ML-DD-RSH-CAM gives P on O's site in MgCO3 (R-3c) (remark: further charges may be stable) a transition level below conduction band (0/-1) of 3.45 eV.

ML-r2SCAN with HSE06 band edges gives a Zn-on-Ba antisite (ZnBa) in monoclinic Ba$_{2}$ZnSi$_{2}$O$_{7}$ (C2/c) (remark: further charges may be stable) a transition level below conduction band (0/-1) of 1.28 eV.